Approximate values from a learned model for possibly hypothetical materials

With ML-r²SCAN+D3, we obtain for a-Ga32Ge15Si11Te22Se20 (at.%) (remark: a learned potential made the glass) a formation energy of -0.2 eV/atom.
With ML-r2SCAN meta-GGA, we obtain for a-Si0.56Al0.34Y0.05Ti0.05O0.9N0.6 (remark: a learned potential made the glass) a formation energy of -2.2 eV/atom.
With ML-r²SCAN+D3, we obtain for a-Ga6As9Sb29Te48Se8 (at.%) (remark: a learned potential made the glass) a formation energy of 0.0 eV/atom.
With ML-r2SCAN meta-GGA, we obtain for amorphous Mg52Sb48 oxynitride with 34% N (remark: a learned potential made the glass) a formation energy of -1.7 eV/atom.
With ML-r²SCAN+D3, we obtain for amorphous As20Ge11Si9Se60 (remark: a learned potential made the glass) a formation energy of -0.2 eV/atom.
Calculations on a-Si10As43Se47 (at.%) with ML-r²SCAN+D3 (remark: a learned potential made the glass) yield a formation energy of -0.1 eV/atom.
Calculations on a-Ge32Te46S22 (at.%) with ML-r²SCAN+D3 (remark: a learned potential made the glass) yield a formation energy of 0.0 eV/atom.
Calculations on a-Ge20Si16Te64 (at.%) with ML-r²SCAN+D3 (remark: a learned potential made the glass) yield a formation energy of 0.0 eV/atom.